Approximate values: calculated results with some random noise added.

What does approximate r2SCAN+rVV10 with HSE06 band edges give for the Schottky barrier height for electrons of a film of LaCd(110) [Pm-3m] on phosphorus(010) [Cmce] (remark: this method failed a lab check: a barrier's change between two metals on one substrate)? -0.1 eV.
Method: approximate hybrid DFT (HSE06); property: pairing energy (neutral pair from neutral constituents, isolated defects minus complex); structure: Al on Si's site next to Ge on Si's site in 4H-SiC (P63mc); value: -0.1 eV.
For reference, the approximate r2SCAN+rVV10 with HSE06 band edges conduction band offset of MoTeS with respect to WTeS for the MoTeS/WTeS vdW heterojunction is about -0.41 eV.
The conduction band offset of BiOCl with respect to MoTe2 that approximate r2SCAN+rVV10 with HSE06 band edges assigns to the bismuth oxychloride/molybdenum ditelluride vdW heterojunction is -0.78 eV.
Method: approximate PBE0; property: pairing energy (Li_Al^- + O_N^+ ⇌ (Li_Al–O_N)^0, isolated defects minus complex); structure: the O_N-Li_Al associate in aluminum nitride; value: 1.4 eV.
At the approximate hybrid DFT (HSE06) level, the pairing energy (F_O^+ + Sn_Zn^+ + e⁻ ⇌ (F_O–Sn_Zn)^+, isolated defects minus complex) for the Sn_Zn-F_O associate in zinc oxide is 1.0 eV.
Approximate DFT (r2SCAN) | Sn in place of Ge or Si at the interface of Ge on Si(111) (0.65×10¹⁴ per cm²) | segregation energy from bulk Ge | about -0.14 eV
Going by approximate DFT (r2SCAN), the Em (3D) for Br migration by the interstitial mechanism in GaAs (F-43m, zinc-blende, charge +1) should be about 0.62 eV.
If approximate r2SCAN (VASP, relaxed, k points: 3) is used for Se for Si in the film (site 8, with 5 Ti and 3 Si as neighbours) at a contact of amorphous Ti0.50Si0.50 on Si, wide sample 9, the resulting energy change on segregation from the bulk is -1.5 eV.
With approximate r2SCAN+rVV10 with HSE06 band edges, the valence band offset of AlP with respect to CdSe for aluminum phosphide (110) [F-43m] on a cadmium selenide (110) [F-43m] substrate is about -0.28 eV.
Property: pairing energy (Mg_Si^0 + N_O^+ ⇌ (Mg_Si–N_O)^+, isolated defects minus complex); system: Mg on Si's site next to N on O's site in alpha-quartz SiO2 (P3221) (remark: Mg_Si–N_O can rearrange into a lower defect; the host may rearrange around Mg_Si(0)); approximate PBE0 value: about 3.51 eV.
This section concerns the Va_Ca-Va_Ca associate in fluorite calcium fluoride (remark: v_Ca–v_Ca(-3) may not be converged; v_Ca–v_Ca(-4) may not be converged), whose (4-/3-) thermodynamic transition level above the valence band edge in approximate DFT (r2SCAN) is 2.96 eV.
Based on approximate hybrid DFT (HSE06), the (2-/-) thermodynamic transition level above the valence band edge for the Si_Hf-Lu_Hf associate in monoclinic hafnium oxide (No. 14) (remark: some electrons of Lu_Hf–Si_Hf(-2) may be the host's own) is estimated at 5.79 eV.
When Se incorporated on Ge or Si sites at the boundary between the Ge layer and the underlying Si(111) (1.95×10¹⁴ per cm²) is treated with approximate hybrid DFT (HSE06), the energy difference ΔE (substitutional site in the 3rd Si atomic plane minus main interfacial site) is -0.05 eV.
The approximate hybrid DFT (HSE06) value of the metastable (3-/2-) thermodynamic transition level below the conduction band edge for Ge on Zr's site next to interstitial F in monoclinic ZrO2 (P21/c) (remark: Ge_Zr–F_i can rearrange into a lower defect) is about 1.66 eV.
Density functional theory with approximate HSE06 with spin–orbit coupling puts the valence band offset of In0.1875Al0.8125As with respect to AlAs for In0.1875Al0.8125As/AlAs on GaAs(001) at 0.05 eV.
With exchange and correlation described by approximate HSE06 with spin–orbit coupling, the conduction band offset of AlAs0.6875P0.3125 with respect to In0.1875Al0.8125As0.4375P0.5625 for the In0.1875Al0.8125As0.4375P0.5625/AlAs0.6875P0.3125 interface grown on GaAs(001) is about 0.08 eV.
